ScMoO4F in #14 by ML-r²SCAN → elastic modulus c13 66 GPa